Approximate values from a learned model.

According to ML-DFT (r2SCAN), trigonal Cs3N in P-31m, No. 162 (remark: without LO-TO splitting) has a highest zone-center phonon of 347 cm-1.